Provenance: each value below was estimated by a machine-learned model emulating the named method, and none was calculated or measured. Some random noise has been added.

For the Mg_Si–Cl_O center in zirconium orthosilicate (ZrSiO₄) (I4₁/amd, No. 141), surrogate HSE gives the binding energy (positive if they attract) (between neutral defects) as 6.52 eV.
In the surrogate r²SCAN description of the beryllium (0001)/molybdenum diboride (101̄4) junction incorporating Cl at an areal density of 11.4 nm^-2 (remark: not checked against measurements), the work of separation (relaxed separated slabs minus the joined interface, per unit area, with the impurity on its preferred side) is 0.87 J m-2.
The entry for niobium (110) bonded to lithium tantalate (101̄0) with C at a dose of 3.6e14 cm^-2 in between (remark: this method failed a lab check: a work of adhesion's change between two substrates) records the surrogate r²SCAN+rVV10 work of adhesion (energy per area to part the interface into relaxed surfaces, leaving the impurity where the energy is lower) as 1.8 J m-2.
At the surrogate HSE level, the binding energy (positive if they attract) (between neutral defects) for a Cu–S defect pair (Cu_i–S_i) in diamond cubic Si (Fd-3m, No. 227) is 1.2 eV.
Using surrogate HSE, we find that the complex binding energy for neutral pair from neutral constituents (isolated defects minus complex) for Cl on the O site adjacent to a Co interstitial (Cl_O–Co_i) in tetragonal SrTiO3 (I4/mcm) is about -0.1 eV.
This section concerns Se occupying one Si site at the interface of platinum monogermanide on silicon (001) (remark: an idealized interface), whose segregation energy (minimum dopant energy over interface sites minus its energy within the semiconductor) in surrogate r²SCAN is -1.4 eV.
When an interstitial ruthenium atom paired with a magnesium-on-silicon substitution in zinc blende SiGe (ordered alloy structure) is treated with surrogate HSE, the binding energy (positive if they attract) (between neutral defects) is about 1.8 eV.
The surrogate HSE functional places the E$_{bind}$ (> 0 is attractive) for neutral defects for a defect pair of Sb incorporated on the Hf sublattice and interstitial vanadium in zircon-type hafnium(IV) silicate at 2.53 eV.
